Approximate values from a learned model (not calculations):

We ran ML-DFT-r2SCAN on a (1 0 0)-oriented surface of monoclinic Nb2 O11 Tl4 (No. 5) and found that its ionization potential is 6.89 eV.

When a (1 1 2)-oriented surface of orthorhombic Eu2 O1 Sr3 (No. 63) is calculated with ML-r²SCAN+rVV10, the work function is 2.62 eV.